Surrogate-model predictions

[ML-estimated r2SCAN+rVV10] P6/mmm TaB2(0001) on Fd-3m LaRu2(110): work per unit area to separate the interface into two free surfaces = 4.91 J/m²
[ML-estimated r2SCAN+rVV10] hexagonal Co(0001) on an orthorhombic BaBr2(101) substrate (remark: this method failed a lab check: work of separation): work per unit area to separate the interface into two free surfaces = 0.51 J/m²